Neural-network predictions for materials that may not exist (not calculations)

crystal; space group; theory; average imaginary part of the interband relative permittivity (800–2500 nm)
ZnGa₃La₂; Pmm2; ML-r2SCAN meta-GGA; 21
Pd₇Ga₆In₁₄Mn₂Hf₂; P3m1; ML-r2SCAN meta-GGA; 52
Au₄Sn₃Ag₃La₂Ba; Immm; ML-r2SCAN meta-GGA; 29
LaIrAu11; C2/m; ML-r2SCAN meta-GGA; 46
Zn₄AgSc; P6/mmm; ML-r2SCAN meta-GGA; 40
Sr₃Ca₃V₄Ga₄Si₃Pt; R3m; ML-r2SCAN meta-GGA; 20
ReRuS₄; Cmcm; ML-r2SCAN meta-GGA; 9
Pd₂CdV₂La₆C₃; P3m1; ML-r2SCAN meta-GGA; 35
NiLaO₃; R3̄c; ML-r2SCAN+U; 6
Al₆GaAg₅; Cmmm; ML-r2SCAN meta-GGA; 59
PtIr₄Ni₂Cr₆Sr₂; P4mm; ML-r2SCAN meta-GGA; 41
Sn₂InRu₃; P6̄2m; ML-r2SCAN meta-GGA; 31
VPt14Zn; P4/mmm; ML-r2SCAN meta-GGA; 77
IrSrGe₃; Imma; ML-r2SCAN meta-GGA; 32
Mg₂Rh₄SiSn; P4/mmm; ML-r2SCAN meta-GGA; 22
Cu₂Nb₂Mn₃YSb₂; P3̄m1; ML-r2SCAN meta-GGA; 28